ML-HSE06, on the structure from r2SCAN gives GdScO<sub>3</sub> (space group Pnma) a high-frequency dielectric constant (HSE06) of 4.19.
ML-HSE06 gives PdTiO<sub>4</sub> (space group C2/m) an ion-clamped dielectric constant of 6.25.
ML-r²SCAN gives Ga<sub>3</sub>Fe<sub>3</sub>Si<sub>3</sub>O<sub>14</sub> (space group Fmmm) an ε<sub>∞</sub> (r2SCAN) of 4.11.
ML-r²SCAN gives CsCdO<sub>2</sub> (space group Cmcm) an ion-clamped dielectric constant of 3.93.
ML-r²SCAN gives La<sub>3</sub>NdBi<sub>2</sub>Se<sub>3</sub>O<sub>7</sub> (space group P-1) an ion-clamped dielectric constant of 7.12.
ML-HSE06, on the structure from r2SCAN+U predicts that Ca<sub>2</sub>FeTeO<sub>6</sub> (space group P-1) has a high-frequency dielectric constant (HSE06) of 3.73.
ML-HSE06 gives TlPaBr<sub>6</sub> (space group R-3) an ion-clamped dielectric constant of 3.87.
ML-HSE06 predicts that Sr6Hf3ThO10F8 (space group I4/mmm) has an ion-clamped dielectric constant of 3.02.
ML-HSE06 gives Zn<sub>3</sub>Er<sub>2</sub>Te<sub>6</sub> (space group R3) an ion-clamped dielectric constant of 7.62.
ML-r2SCAN and HSE06 predicts that RbAlTi<sub>3</sub>O<sub>8</sub> (space group Cm) has an ion-clamped dielectric constant of 4.26.
ML-r²SCAN predicts that AgCa<sub>3</sub>YMg<sub>3</sub>SeS<sub>7</sub> (space group Pm) has an ε<sub>∞</sub> (r2SCAN) of 5.23.
ML-HSE06 predicts that K2O (space group Fm-3m) has an ion-clamped dielectric constant of 2.75.